Estimates for ideal, clean interfaces

Calculations on VH2(111) (Fm-3m) covered by In(110) (I4/mmm) with ML-r2SCAN+rVV10 yield a work of separation per unit area of 1.19 J m⁻².
With ML-r2SCAN+rVV10, we obtain for Co2Si(101) (Pnma) covered by Sb2Te(0001) (P-3m1) a work of separation per unit area of 1.99 J m⁻².
Calculations on Ba2BiSbO6(11-20) (R-3) covered by NaO(10-10) (P-62m) with ML-r2SCAN+rVV10 yield a work of separation per unit area of 1.34 J m⁻².
Calculations on the interface between Ba(110) and monoclinic tungsten trioxide-type WO3(010) with ML-r2SCAN+rVV10 (remark: this method failed a lab check: a work of adhesion's change between two substrates) yield an interface separation energy of 2.67 J m⁻².
With ML-r2SCAN+rVV10, we obtain for Fd-3m TiW(110) [bcc (110)] on I-42d CuInSe2(101) (remark: this method failed a lab check: work of separation) a work of separation per unit area of 2.66 J m⁻².
With ML-r2SCAN+rVV10, we obtain for Cmcm Pd3Te2(021) on Pnma Ir2Si(001) a work of separation per unit area of 2.7 J m⁻².
Calculations on Fm-3m LiI(100) on Cmce Ba2PdF6(100) with ML-r2SCAN+rVV10 yield a work of separation per unit area of 0.92 J m⁻².
With ML-r2SCAN+rVV10, we obtain for SrPd2(100) (Fd-3m) covered by HoMg(100) (Pm-3m) a work of separation per unit area of 2.9 J m⁻².
Calculations on P-3m1 ZrTe2(0001) on Fd-3m YIr2(111) with ML-r2SCAN+rVV10 yield a work of separation per unit area of 1.81 J m⁻².
Calculations on P63/mmc GaS(0001) on R-3m RbSmS2(0001) with ML-r2SCAN+rVV10 yield a work of separation per unit area of 0.18 J m⁻².
With ML-r2SCAN+rVV10, we obtain for Mo(110) (Im-3m) covered by TiSi(001) (Pnma) a work of separation per unit area of 3.93 J m⁻².
With ML-r2SCAN+rVV10, we obtain for La3TaO7(001) (Cmcm) covered by Lu(10-11) (P63/mmc) (remark: this method failed a lab check: work of separation) a work of separation per unit area of 2.18 J m⁻².
With ML-r2SCAN+rVV10, we obtain for HgPo(100) (Fm-3m) covered by LaGa2(0001) (P6/mmm) a work of separation per unit area of 2.43 J m⁻².
Calculations on ScRh3(100) (Pm-3m) covered by Nb3Sn(111) (Pm-3n) with ML-r2SCAN+rVV10 yield a work of separation per unit area of 5.01 J m⁻².
With ML-r2SCAN+rVV10, we obtain for SmSI(0001) (R-3m) covered by CuMnAs(001) (P4/nmm) (remark: this method failed a lab check: work of separation) a work of separation per unit area of 0.55 J m⁻².
With ML-r2SCAN+rVV10, we obtain for AgLaOS(102) (P4/nmm) covered by Rb2HgO2(001) (I4/mmm) a work of separation per unit area of 0.45 J m⁻².
Calculations on Ru(10-11) (P63/mmc) covered by ZrNi3(0001) (P63/mmc) with ML-r2SCAN+rVV10 yield a work of separation per unit area of 4.73 J m⁻².
Calculations on I41md NbAs(001) on Cmcm DyCl3(010) with ML-r2SCAN+rVV10 (remark: this method failed a lab check: work of separation) yield a work of separation per unit area of 1.1 J m⁻².
With ML-r2SCAN+rVV10, we obtain for R32 Ni3Se2(10-11) on Fm-3m NdTe(100) a work of separation per unit area of 1.29 J m⁻².
Calculations on Ag2BaSnS4(001) (I222) covered by CdS(11-20) (P63mc) with ML-r2SCAN+rVV10 yield a work of separation per unit area of 0.7 J m⁻².
With ML-r2SCAN+rVV10, we obtain for Si3Ge(110) (P-4m2) [diamond structure (100)] covered by Ag2SO4(011) (Fddd) a work of separation per unit area of 1.84 J m⁻².
Calculations on NbAs2(001) (C2/m) covered by Ta3B2(111) (P4/mbm) with ML-r2SCAN+rVV10 yield a work of separation per unit area of 3.77 J m⁻².
With ML-r2SCAN+rVV10, we obtain for IrSi(011) (Pnma) covered by YMg(100) (Pm-3m) a work of separation per unit area of 3.49 J m⁻².
With ML-r2SCAN+rVV10, we obtain for Sr3BiN(110) (Pm-3m) covered by TiSi2(010) (Cmcm) (remark: this method failed a lab check: work of separation) a work of separation per unit area of 1.03 J m⁻².
Calculations on Au(111) on Mo-ended Mo3Si(110) (A15 structure) with ML-r2SCAN+rVV10 (remark: this method has passed no lab check, and failed one on pairs that react) yield an interface separation energy of 3.38 J m⁻².
Calculations on PrB6(111) (Pm-3m) covered by Ni3Sn4(100) (C2/m) with ML-r2SCAN+rVV10 yield a work of separation per unit area of 2.13 J m⁻².
With ML-r2SCAN+rVV10, we obtain for Ta2C(10-10) (P-3m1) covered by CoSn2(101) (I4/mcm) a work of separation per unit area of 3.75 J m⁻².
With ML-r2SCAN+rVV10, we obtain for Fm-3m TiC(100) on Fm-3m VN(100) a work of separation per unit area of 1.51 J m⁻².
With ML-r2SCAN+rVV10, we obtain for HgCdTe2(001) (P-4m2) [zincblende (100)] covered by Mg2Si(110) (Fm-3m) a work of separation per unit area of 0.73 J m⁻².
With ML-r2SCAN+rVV10, we obtain for Ru2Si(100) (Pnma) covered by LiTl(100) (Pm-3m) a work of separation per unit area of 2.72 J m⁻².
Calculations on As2Te3(100) (C2/m) covered by WP2(010) (Cmc21) with ML-r2SCAN+rVV10 (remark: this method failed a lab check: work of separation) yield a work of separation per unit area of 0.45 J m⁻².
With ML-r2SCAN+rVV10, we obtain for WSe2(0001) (P63/mmc) covered by MgCu2(111) (Fd-3m) (remark: this method failed a lab check: work of separation) a work of separation per unit area of 0.87 J m⁻².